| Compound | Space group | System | Method | E_surf [J m-2] |
|---|---|---|---|---|
| WAl3Ge2 | P4/mmm | (110) surface | ML-DFT-r2SCAN | 0.98 |
| Hf3Ti4SiN9 | P42/mmc | (103) surface | ML-DFT-r2SCAN | 1.57 |
| LaPtPO | I4/mmm, no. 139 | (301) surface plane | ML-r2SCAN+rVV10 | 1.08 |
| Zn3In2Se6 | R3 | (10-10) surface | ML-DFT-r2SCAN | 0.46 |
| SrCuGa | P63/mmc, no. 194 | (20-23) surface plane | ML-DFT-r2SCAN | 0.79 |
| NiGe3 | Im-3, no. 204 | (411) surface plane | ML-DFT-r2SCAN | 0.92 |
| LaYSc3 | C2/m, no. 12 | (40-1) surface plane | ML-DFT-r2SCAN | 1.03 |
| La3AlC3 | P21/c, no. 14 | (001) surface plane | ML-r2SCAN+rVV10 | 1.00 |
| ZrTeSe | P3m1, no. 156 | (11-20) surface plane | ML-DFT-r2SCAN | 0.52 |
| CoSi64 | P-43m | (100) surface | ML-DFT-r2SCAN | 1.50 |
| V3Ga2 | P4/mbm, no. 127 | (101) surface plane | ML-DFT-r2SCAN | 2.16 |
| BaPd6Cu6 | Immm | (031) surface | ML-DFT-r2SCAN | 1.32 |